orthorhombic lead scandium germanide PbSc<sub>3</sub>Ge<sub>2</sub> in Immm by ML-r²SCAN+rVV10 => bulk modulus 79 GPa